# Learned estimates of DFT results for possibly hypothetical materials (not calculations)

* lithium borohydride [I4_1/amd]: ML-r2SCAN+U shifted to the HSE06 gap refractive index at a wavelength of 589 nm 1.6
* RaGa2Po4 [I422]: ML-r2SCAN+rVV10 shifted to the HSE06 gap refractive index at a wavelength of 589 nm 4.0
* Cl6RbTa [C2/c]: ML-r2SCAN+rVV10 shifted to the HSE06 gap refractive index at a wavelength of 589 nm 2.0
* AsF5H7K6Na [C2]: ML-r2SCAN shifted to the HSE06 gap refractive index at a wavelength of 589 nm 1.6